# A fitted model's guesses for known or invented materials

With ML-r2SCAN+rVV10, we obtain for a-Ge–Si–S (24 at.% Ge, 17 at.% Si and 59 at.% S) (remark: a learned potential made the glass) a density of 2.65 g/cm³.